Neural-network predictions for materials that may not exist (not first-principles results):

| Compound | Space group | Case | Functional | Remark | Result |
|---|---|---|---|---|---|
| CaLa2O6Zr | P21/c, No. 14 | (111) surface plane | ML-r2SCAN | - | E_vac − E_VBM 5.68 eV |
| Ga25Ni7 | P1, No. 1 | - | ML-r2SCAN | without LO-TO splitting | top zone-centre optical mode 281 cm-1 |
| Ta7Ru16Zn9 | P4/mmm | - | ML-r2SCAN | - | estimated E_g 0.00 eV |
| C34H31NO2 | P1 | - | ML-GW (G0W0@r2SCAN) | - | estimated E_g 5.11 eV |
| Ca2NSbZn | P21/m, No. 11 | T = 300 K | ML-r2SCAN+rVV10 | - | lattice thermal conductivity κ_pure of isotopically pure material 3.4 W m⁻¹ K⁻¹ |
| AcLiAs2 | P21/m | (10-1) surface | ML-r2SCAN+rVV10 | - | E_vac − E_F 3.50 eV |
| trigonal La2O3(0001)/Y3GaO6(110) heterojunction | - | - | ML-r2SCAN+rVV10 with HSE06 band edges | - | valence band step from Y3GaO6 to La2O3 0.27 eV |
| InScSe2 | R3m, No. 160 | In on the Sc site (InSc), defect formation energy minimized over growth conditions | ML-r2SCAN+rVV10 with HSE06 band edges | further charges may be stable | E_form (E_F at midgap) 0.43 eV |
| ordered Mg0.375Zn0.625Te | Pmn21, No. 31 | temperature: 300 | ML-r2SCAN | - | average lattice thermal conductivity κ_L at 300 K without isotope scattering (Boltzmann transport equation, r2SCAN) 9.8 W m⁻¹ K⁻¹ |
| amorphous Hf29Zr26Al26Si19 oxide | - | - | ML-r2SCAN | a learned potential made the glass | static dielectric constant ε_0 13.7 |
| Ca2Ga3La3N12Ta2Zr | P-1, No. 2 | - | ML-r2SCAN | - | electron effective mass 0.97 m₀ |
| CCr2Sc2Si2 | I4/mmm, No. 139 | - | ML-r2SCAN | - | E_f -0.54 eV per atom |